Properties predicted by machine learning for real and hypothetical materials

amorphous Si90Sc10 oxide
functional: an ML model of a learned potential
density: 2.27 g/cm3

InAs0.625P0.375/ZnSe on InP(001)
functional: ML-HSE06 + spin-orbit coupling
remark: this method failed a lab check
conduction band discontinuity ΔE_c (positive if higher in ZnSe): 0.59 eV

Mn2Al2Co3At8Br8 (space group P2/c)
functional: ML-HSE06
predicted electronic band gap: 2.51 eV

Hf2Pr2O7 (space group Fd-3m, no. 227), Y dopant on a Pr site
functional: ML-r2SCAN with HSE06 band edges
remark: further charges may be stable; 4f levels left out
charge-state transition level (1+/0) referenced to the VBM: 0.61 eV

ordered SnTe0.2S0.8 (space group I4, no. 79)
functional: ML-r2SCAN+rVV10
effective mass of electrons: 0.239 m_0

In0.6875Al0.0625Ga0.25As/In0.8125Al0.1875P on GaSb(110)
functional: ML-HSE06 + spin-orbit coupling
remark: this method failed a lab check
conduction band discontinuity ΔE_c (positive if higher in In0.8125Al0.1875P): 0.45 eV

amorphous 91.3PbO-4.9Sc2O3-3.8La2O3 (mol%)
functional: ML-r2SCAN with HSE06's shift
remark: a learned potential made the glass; this method failed a lab check
predicted optical gap E_opt from Tauc extrapolation: 2.62 eV

Y4ZnPd3Sr2 (space group Cm, no. 8)
functional: ML-r2SCAN
predicted electronic band gap: 0.00 eV

GaAs1−xSbx (x = 0.125)/AlAs1−xPx (x = 0.5625) heterojunction, pseudomorphic on GaAs(001)
functional: ML-HSE06 + spin-orbit coupling
remark: this method failed a lab check
conduction band discontinuity ΔE_c (positive if higher in AlAs0.4375P0.5625): -0.14 eV

CdSnMoP4W4O25 (space group Imma, no. 74)
functional: ML-r2SCAN+U
formation enthalpy: -2.20 eV per atom

Cr2GdB6(011) surface (space group Immm, no. 71)
functional: an ML model of the study of adsorption in HSE06 (starting from r2SCAN's structures)
E_ads(S) from HSE06: -2.61 eV

amorphous 43.9In2O3-43.2SnO2-12.9GeO2 (mol%)
functional: ML-r2SCAN+rVV10
remark: a learned potential made the glass
E: 111 GPa

InxGa1−xP (x = 0.5)/Si1−xGex (x = 0.6875) heterojunction, pseudomorphic on InP(001)
functional: ML-HSE06 + spin-orbit coupling
remark: this method failed a lab check
conduction band discontinuity ΔE_c (positive if higher in Si0.3125Ge0.6875): -0.34 eV

W2Zr2SeSO14 (space group P21, no. 4)
functional: ML-r2SCAN+rVV10
formation enthalpy: -2.38 eV per atom

CoFe(PO4)2 (space group P21/m), (11-2) surface
functional: ML-r2SCAN+U+rVV10
ionization potential: 7.98 eV

1L SnS contacted by Tl (0001)
functional: ML-r2SCAN+rVV10
unrelaxed work of separation W_sep: 0.49 J m⁻²

AmRbS4(110) surface (space group P4/nbm, no. 125)
functional: ML-r2SCAN+rVV10
E_vac − E_F: 4.30 eV

FeIn2 (space group I4/mmm)
functional: ML-PBEsol
shear modulus: 43.1 GPa

Sn4Rh4Mg3 (space group Immm, no. 71), V_Rh migration, path: the easiest
functional: ML-r2SCAN on a learned potential's paths
E_m: 1.52 eV

amorphous 76.9Ta2O5-15.4Al2O3-7.7SiO2 (mol%)
functional: ML-r2SCAN
remark: a learned potential made the glass
static k value: 15.1

GaAs1−xPx (x = 0.5)/GaAs1−xPx (x = 0.375) heterojunction, pseudomorphic on GaAs(001)
functional: ML-HSE06 + spin-orbit coupling
remark: this method failed a lab check
valence band discontinuity ΔE_v (positive if higher in GaAs0.5P0.5): -0.04 eV

ScGaSr2O5 (space group P21/m, no. 11), for T = 300 K
functional: ML-r2SCAN+U
k_L (no isotope scattering): 3.8 W/(m·K)

bismuth vanadium tetraoxide (space group I41/amd, no. 141), N dopant on an O site, at the chemical potential limit most favorable to the defect
functional: ML-r2SCAN with HSE06 band edges
remark: further charges may be stable
formation energy ΔE_f with the Fermi level at the center of the bandgap: 2.82 eV

a-Sn0.82La0.18O1.611N0.199
functional: ML-r2SCAN+rVV10
remark: a learned potential made the glass
density: 6.50 g/cm3